Formula	Space group	Method	Remark	Result
amorphous Ga69Ni31 oxide	-	ML-r2SCAN	a learned potential made the glass	static dielectric constant 11.7
I-42d AgInTe2(110) on I4/mmm TiAl3(112)	-	ML-r²SCAN+rVV10	this method failed a lab check	work of separation 1.32 J/m²
amorphous Al17.8Hf9.1Ta8O65	-	ML-r²SCAN+rVV10	a learned potential made the glass	Young's modulus 138 GPa
Zr3SnO8	P-43m	ML-r2SCAN	-	hole mass 3.5 m_e
(10-10)-oriented Cu3 Rh1 surface	P63cm	ML-r²SCAN+rVV10	-	surface energy 2.11 J/m2
junction between InxGa1−xAs (x = 0.5625) and InxAl1−xP (x = 0.8125) (substrate: InP(001))	-	ML-HSE06 + SOC	this method failed a lab check	hole barrier from the first layer into the second 0.49 eV
Li6BeO4	P42/nmc	ML-r2SCAN	-	shear modulus 76 GPa
P2/c GdTaO4(010) on R-3m NaYS2(10-14)	-	ML-r²SCAN+rVV10 with HSE06 band edges	4f levels left out	valence offset (film less substrate) -2.58 eV